ML estimates for known or invented materials.

an ML model of a learned potential run on melt-quenched amorphous Sb47Ga8S40Se5 finished: mass per unit volume = 4.71 g/cc
an ML model of a learned potential run on melt-quenched amorphous Ge32Ga13Te45Se10 finished: mass per unit volume = 5.20 g/cc
an ML model of a learned potential run on melt-quenched amorphous Ge14Te60Se26 finished: mass per unit volume = 5.09 g/cc
an ML model of a learned potential run on amorphous Sb35Ge12Se53 finished: mass per unit volume = 5.05 g/cc
an ML model of a learned potential run on melt-quenched amorphous 78.8SiO2–11.5La2O3–9.7Y2O3 (mol%) finished: mass per unit volume = 3.56 g/cc
an ML model of a learned potential run on melt-quenched amorphous Ge10Sb7O83 finished: mass per unit volume = 3.55 g/cc
an ML model of a learned potential run on melt-quenched amorphous Ge17Ti7Te76 finished: mass per unit volume = 5.31 g/cc
an ML model of a learned potential run on melt-quenched amorphous 55MgO–45SiO2 (mol%) finished: mass per unit volume = 2.67 g/cc
an ML model of a learned potential run on melt-quenched amorphous Se31Te69 finished: mass per unit volume = 5.45 g/cc
an ML model of a learned potential run on melt-quenched amorphous Ge20S50Se30 finished: mass per unit volume = 2.91 g/cc
an ML model of a learned potential run on melt-quenched amorphous 66.7SiO2–21.2Al2O3–12.1TiO2 (mol%) finished: mass per unit volume = 2.43 g/cc
an ML model of a learned potential run on melt-quenched amorphous Ga0.67Ta0.21La0.12O1.489N0.147 finished: mass per unit volume = 5.50 g/cc
an ML model of a learned potential run on melt-quenched amorphous Si0.55Sr0.38Ta0.07O1.487N0.112 finished: mass per unit volume = 3.71 g/cc
an ML model of a learned potential run on melt-quenched amorphous Sc0.57Si0.37Sr0.06O1.064N0.394 finished: mass per unit volume = 3.49 g/cc
an ML model of a learned potential run on melt-quenched amorphous 60.6SrO–14.3La2O3–25.1SiO2 (mol%) finished: mass per unit volume = 4.58 g/cc
an ML model of a learned potential run on melt-quenched amorphous Sr0.56Si0.44O0.926N0.343 finished: mass per unit volume = 3.85 g/cc
an ML model of a learned potential run on amorphous Ti41Sr29Si30 oxide finished: mass per unit volume = 3.75 g/cc
an ML model of a learned potential run on melt-quenched amorphous 56SiO2–44CaO (mol%) finished: mass per unit volume = 2.86 g/cc
an ML model of a learned potential run on amorphous Al54Ta38Si8 oxide finished: mass per unit volume = 4.88 g/cc
an ML model of a learned potential run on melt-quenched amorphous 35.1Al2O3–60.8SiO2–4.1MgO (mol%) finished: mass per unit volume = 2.53 g/cc
an ML model of a learned potential run on amorphous As40Te60 finished: mass per unit volume = 5.46 g/cc
an ML model of a learned potential run on melt-quenched amorphous 48.5SiO2–23.5Y2O3–15.2La2O3–12.9Al2O3 (mol%) finished: mass per unit volume = 4.30 g/cc
an ML model of a learned potential run on amorphous As51Al34Mg15 oxide finished: mass per unit volume = 3.34 g/cc
an ML model of a learned potential run on melt-quenched amorphous Si0.45Y0.34Al0.21O1.455N0.18 finished: mass per unit volume = 3.57 g/cc
an ML model of a learned potential run on melt-quenched amorphous 58.7Sc2O3–41.3SiO2 (mol%) finished: mass per unit volume = 3.48 g/cc
an ML model of a learned potential run on amorphous Ge18S48Se19Te15 finished: mass per unit volume = 3.39 g/cc
an ML model of a learned potential run on melt-quenched amorphous Ge19As22Si10Te49 finished: mass per unit volume = 4.91 g/cc
an ML model of a learned potential run on melt-quenched amorphous Sb12As11Se59S18 finished: mass per unit volume = 4.19 g/cc
an ML model of a learned potential run on amorphous Al27Ge9Te64 finished: mass per unit volume = 4.81 g/cc
an ML model of a learned potential run on melt-quenched amorphous Si0.84Al0.11Ti0.05O1.034N0.607 finished: mass per unit volume = 2.66 g/cc
an ML model of a learned potential run on melt-quenched amorphous Si0.56Mg0.44O0.914N0.43 finished: mass per unit volume = 2.76 g/cc
an ML model of a learned potential run on melt-quenched amorphous 26.6La2O3–48.1SiO2–25.3TiO2 (mol%) finished: mass per unit volume = 4.54 g/cc